Estimates, from a fitted model

For each compound: ML-estimated volume per atom [Å³]; ML-estimated bulk modulus [GPa]; ML-estimated melting point [K]
Rb2ZnS2: 29.3 25.5 1130
orthorhombic AgHgSeI (Pmma): 30.6 22.0 764
CaV0.7W0.3O3: 11.30 159 2114
CuHgOCl: 18.81 44.3 835
Ca3AlS4I: 25.0 40.7 1583
KYI4: 43.0 11.8 866
Ag3Si4Sr2: 20.5 72 1310
tetragonal NiCd(SeON)4 (I-4): 17.54 26.9 676
Rb3Cd20: 25.3 35.2 648
CoCrF6: 12.12 23.2 871
BaCaCeMn2Si3: 22.8 54 1520
Sn2P3H17C4N2O9: 10.21 17.1 536
HfV: 18.12 111 1826
Sn3C8O8: 14.60 17.8 712
Cs2FeH6C2O9: 12.61 28.0 692
Ho6CuSn2: 26.3 61 1547
Nd4V5Ge4O22: 12.07 146 1826
NaLiZn2O3: 11.41 86 1378
CeLiSe2: 24.6 47.6 1666
P2B3H2NO4: 11.72 22.2 671
C7H4Cl2O2S: 13.00 11.5 463
Ba4YbGa3O10: 15.89 100 2000
Eu2S4O11: 14.73 30.6 749
SrNiSe2O6: 14.46 56 1247